ML estimates for real and hypothetical materials (not first-principles results):

With ML-r2SCAN, we obtain for Ir and Si on each other's sites in Ir3Si4 (space group Pnma) (charge: 0) an energy cost of swapping two nearby atoms of 2.41 eV.

With ML-r2SCAN, we obtain for the calcium–antimony anti-site defect pair in CaSb2N8O14 (space group #4) (charge: 0) an energy cost of swapping two nearby atoms of 0.55 eV.

Calculations on the barium–calcium anti-site defect pair in Ba3Ca10Cl6O13 (space group #71) (charge: 0) with ML-r2SCAN yield an energy cost of swapping two nearby atoms of 0.49 eV.

With ML-r2SCAN, we obtain for the barium–silver anti-site defect pair in Ba8AgP5 (space group #72) (charge: 0) an energy cost of swapping two nearby atoms of 1.74 eV.

Calculations on the gold–scandium anti-site defect pair in ScAu3N4 (space group #8) (charge: 0) with ML-r2SCAN yield an energy cost of swapping two nearby atoms of 2.16 eV.

With ML-r2SCAN, we obtain for the gallium–iron anti-site defect pair in Fe4GaSb (space group #189) (charge: 0) an energy cost of swapping two nearby atoms of 0.68 eV.

Calculations on Al and Ga on each other's sites in GaAl3As4 (space group Pnnm) (charge: 0) with ML-r2SCAN yield an energy cost of swapping two nearby atoms of -0.06 eV.

Calculations on Ni and Hf on each other's sites in NiHfO3 (space group R-3) (charge: 0) with ML-r²SCAN+U yield an energy cost of swapping two nearby atoms of 1.63 eV.

Calculations on the iron–calcium anti-site defect pair in CaFeF4 (space group #15) (charge: 0) with ML-r²SCAN+U yield an energy cost of swapping two nearby atoms of 0.67 eV.

With ML-r2SCAN, we obtain for the copper–oxygen anti-site defect pair in Lu3CuO5 (space group #11) (charge: 0) an energy cost of swapping two nearby atoms of 5.29 eV.

With ML-r2SCAN, we obtain for the titanium–platinum anti-site defect pair in Ba4Pt3TiO12 (space group #107) (charge: 0) an energy cost of swapping two nearby atoms of -0.13 eV.

Calculations on the carbon–hydrogen anti-site defect pair in C12H18N2O3S (space group #2) (charge: 0) with ML-r²SCAN+rVV10 yield an energy cost of swapping two nearby atoms of 0.89 eV.

Calculations on the lead–calcium anti-site defect pair in PbCaS3 (space group #62) (charge: 0) with ML-r²SCAN+rVV10 yield an energy cost of swapping two nearby atoms of 0.23 eV.

With ML-r2SCAN, we obtain for Tc and Nb on each other's sites in NbTcBe4 (space group P63mc) (charge: 0) an energy cost of swapping two nearby atoms of 0.65 eV.

Calculations on the gold–silver anti-site defect pair in AgAu3Zn2 (space group #65) (charge: 0) with ML-r2SCAN yield an energy cost of swapping two nearby atoms of 0.00 eV.

With ML-r2SCAN, we obtain for Zn and Pd on each other's sites in La2Pd2Zn (space group P4/mbm) (charge: 0) an energy cost of swapping two nearby atoms of 0.68 eV.